Estimates for ideal, clean interfaces

[ML-r²SCAN+rVV10] YPO4 (110) on SiO2 (001) (P41212): ideal work of separation = 1.91 J/m2
[ML-r²SCAN+rVV10] Pm-3m TbHg(110) on P21/c MoO2(100): ideal work of separation = 2.58 J/m2
[ML-r²SCAN+rVV10] MoP (10-10) on YB4 (001): ideal work of separation = 3.15 J/m2
[ML-r²SCAN+rVV10] Pmmn TaNi3(100) on P42/mnm MoO2(101): ideal work of separation = 3.03 J/m2
[ML-r²SCAN+rVV10] 4H SiC (11-20) on SrCu2O2 (100): ideal work of separation = 2.22 J/m2
[ML-r²SCAN+rVV10] NdCd (100) on YH2 (111): ideal work of separation = 1.34 J/m2
[ML-r²SCAN+rVV10] GdNbO4 (110) on Cu2HgSiS4 (010): ideal work of separation = 0.58 J/m2
[ML-r²SCAN+rVV10] LiAlSi (110) on ZnSe (110): ideal work of separation = 1.58 J/m2